Estimated by a model fitted to DFT

According to estimated HSE, interstitial Be next to interstitial Na in beta-Si3N4 (P63/m) has a pair binding energy for E_F at the CBM (energy released on pairing) of 0.69 eV.

According to ML-estimated HSE, a nearest-neighbor C_N–Cu_i pair in wurtzite gallium(III) nitride has a pair binding energy for C_N[0] + Cu_i[+] → (C_N-Cu_i)[+] (energy released on pairing) of 1.3 eV.

According to surrogate HSE, a nearest-neighbor C_O–Cl_i pair in c-indium(III) oxide has a pair binding energy for neutral defects (energy released on pairing) of 0.73 eV.

At the ML-predicted HSE level, a nearest-neighbor Be_i–Li_i pair in monoclinic hafnia (P21/c) shows a pair binding energy for neutral defects (energy released on pairing) of 0.47 eV.

According to ML-estimated HSE, a nearest-neighbor Sn_Zn–Na_i pair in cubic zinc telluride has a pair binding energy for E_F at the VBM (energy released on pairing) of -0.6 eV.

According to surrogate HSE, a nearest-neighbor Se_N–Sn_Al pair in wurtzite aluminum nitride has a pair binding energy for Se_N[+] + Sn_Al[-] → (Se_N-Sn_Al)[0] (energy released on pairing) of 1.18 eV.

According to estimated HSE, Al on Hf's site next to Re on Si's site in HfSiO4 (I41/amd) has a pair binding energy for Al_Hf[-] + Re_Si[-] → (Al_Hf-Re_Si)[2-] (energy released on pairing) of 0.15 eV.

According to surrogate HSE, Ba on Al's site next to Te on O's site in α-Al2O3 (R-3c) has a pair binding energy for Ba_Al[-] + Te_O[+] → (Ba_Al-Te_O)[0] (energy released on pairing) of 1.61 eV.

At the ML-HSE level, Br on As's site next to Mg on Ga's site in zinc-blende GaAs (F-43m) shows a pair binding energy for neutral defects (energy released on pairing) of 1.82 eV.

According to ML-HSE, a nearest-neighbor Se_Si–V_Si pair in 4H-silicon carbide has a pair binding energy for Se_Si[2+] + V_Si[0] → (Se_Si-V_Si)[2+] (energy released on pairing) of 0.38 eV.

According to ML-predicted HSE, Nb on B's site next to S on As's site in cubic BAs (F-43m) has a pair binding energy for Nb_B[0] + S_As[-] → (Nb_B-S_As)[-] (energy released on pairing) of 1.25 eV.

According to ML-predicted HSE, N on Si's site next to Sn on Si's site in Si2N2O (Cmc21) has a pair binding energy for N_Si[-] + Sn_Si[2-] → (N_Si-Sn_Si)[3-] (energy released on pairing) of 0.77 eV.

At the estimated HSE level, Zr on Zn's site next to a vacancy of Zn in wurtzite ZnO (P63mc) shows a pair binding energy for neutral defects (energy released on pairing) of 5.47 eV.

According to estimated HSE, B on La's site next to interstitial H in rhombohedral LaAlO3 (R-3c) has a pair binding energy for neutral defects (energy released on pairing) of 2.32 eV.

At the ML-HSE level, a nearest-neighbor Ca_Si–Na_i pair in low quartz (silicon dioxide) shows a pair binding energy for neutral defects (energy released on pairing) of 6.92 eV.

At the ML-predicted HSE level, a nearest-neighbor B_Ge–Fe_i pair in zincblende SiGe (ordered arrangement of the alloy atoms) shows a pair binding energy for E_F at midgap (energy released on pairing) of 0.47 eV.

At the estimated HSE level, a nearest-neighbor C_S–Na_W pair in tungstenite (tungsten disulphide) (P63/mmc) shows a pair binding energy for C_S[0] + Na_W[-] + h⁺ → (C_S-Na_W)[0] (energy released on pairing) of 1.62 eV.

According to ML-predicted HSE, a nearest-neighbor Ga_Si–Se_Si pair in diamond cubic silicon (Fd-3m) has a pair binding energy for Ga_Si[-] + Se_Si[+] → (Ga_Si-Se_Si)[0] (energy released on pairing) of 0.99 eV.

At the ML-predicted HSE level, a nearest-neighbor La_Hf–Li_Hf pair in monoclinic HZO (Pc) (ordered arrangement of the alloy atoms) shows a pair binding energy for La_Hf[0] + Li_Hf[0] → (La_Hf-Li_Hf)[0] (energy released on pairing) of 1.37 eV.

According to estimated HSE, a nearest-neighbor Ga_Zn–Mn_i pair in sphalerite (zinc sulphide) has a pair binding energy for Ga_Zn[0] + Mn_i[0] → (Ga_Zn-Mn_i)[0] (energy released on pairing) of 1.04 eV.

At the ML-HSE level, a nearest-neighbor Co_i–Mn_i pair in diamond-cubic germanium (Fd-3m) shows a pair binding energy for neutral defects (energy released on pairing) of 0.47 eV.

According to ML-predicted HSE, a nearest-neighbor Mn_Mo–Se_S pair in 2H-molybdenum disulphide has a pair binding energy for Mn_Mo[0] + Se_S[0] → (Mn_Mo-Se_S)[0] (energy released on pairing) of 0 eV.

At the ML-estimated HSE level, a nearest-neighbor Mn_Ti–Na_Ti pair in antiferrodistortive STO shows a pair binding energy for Mn_Ti[0] + Na_Ti[-] → (Mn_Ti-Na_Ti)[-] (energy released on pairing) of 0.22 eV.

At the estimated HSE level, a nearest-neighbor B_Zr–Si_Zr pair in m-zirconium dioxide shows a pair binding energy for Fermi level at the host's own trapped hole's level (energy released on pairing) of 0.76 eV.

At the surrogate HSE level, a nearest-neighbor Li_Ce–Mo_Ce pair in ceria (cerium dioxide) shows a pair binding energy for neutral defects (energy released on pairing) of 3.88 eV.

According to ML-HSE, a nearest-neighbor As_In–As_In pair in zincblende indium(III) phosphide (F-43m) has a pair binding energy for As_In[+] + As_In[+] → (As_In-As_In)[2+] (energy released on pairing) of 0.34 eV.

At the estimated HSE level, a nearest-neighbor P_As–Te_As pair in CuAu-I ordered InGaAs2 (P-4m2) (ordered arrangement of the alloy atoms) shows a pair binding energy for P_As[0] + Te_As[+] → (P_As-Te_As)[+] (energy released on pairing) of 0.01 eV.

According to estimated HSE, a nearest-neighbor Ba_Si–Sc_Si pair in zircon-type ZrSiO4 has a pair binding energy for Ba_Si[2-] + Sc_Si[-] → (Ba_Si-Sc_Si)[3-] (energy released on pairing) of -0.5 eV.

According to estimated HSE, a Se substitutional on O adjacent to vanadium in an interstitial position in anatase titania has a pair binding energy for Se_O[0] + vanadium_i[2+] → (Se_O-vanadium_i)[2+] (energy released on pairing) of 0.04 eV.

According to ML-predicted HSE, a nearest-neighbor Mg_W–Ta_W pair in 2H-tungsten diselenide (P63/mmc) has a pair binding energy for Mg_W[-] + Ta_W[-] → (Mg_W-Ta_W)[2-] (energy released on pairing) of -0.26 eV.

According to ML-estimated HSE, a nearest-neighbor Si_Ga–V_Ga pair in monoclinic IGZO (P2/m) (ordered arrangement of the alloy atoms) has a pair binding energy for Si_Ga[+] + V_Ga[3-] → (Si_Ga-V_Ga)[2-] (energy released on pairing) of 1.39 eV.

At the ML-predicted HSE level, F on O's site next to Nb on Ga's site in β-Ga2O3 (C2/m) shows a pair binding energy for F_O[+] + Nb_Ga[0] → (F_O-Nb_Ga)[+] (energy released on pairing) of 0.02 eV.